Estimates, from a fitted model

For each compound: ML-estimated high-frequency dielectric constant; ML-estimated melting point [K]; ML-estimated linear thermal expansion coefficient [ppm/°C]; ML-estimated energy of formation [eV/atom]
Cd0.8Zn0.2As2: 11.0 908 7.2 -0.11
Li4FeS2Br12Cl3: 3.75 453 28.8 -0.90
I2 O7 [C2/c]: 3.94 483 27.5 -0.15
H2 O2 Sr1 [P-3m1]: 2.63 1007 14.1 -2.01
Br4 Cl8 Tc3: 4.75 536 28.9 -0.80
Be1.94Cd0.06PN3: 4.35 1840 6.0 -1.14
SrPrGaO4: 4.06 1878 11.2 -3.11
Fe3 O6 Rh1 [R-3]: 7.4 1690 8.9 -1.53
As1 Ba3 Sb1: 9.5 1521 15.5 -1.22
Bi4 Br21 Cs9: 3.66 841 37.1 -1.46
Bi2 Fe1 Se4: 14.5 980 13.2 -0.35
Ni0.75Mg0.25F2: 2.14 1488 12.0 -2.64
Br4 H1 In1: 3.31 412 30.4 -0.79
Bi1.99Ba0.01S3: 13.3 1056 15.9 -0.31
IF3: 2.93 355 35.3 -1.33
Co3 Cs1 F10 K3: 2.16 1145 18.1 -2.70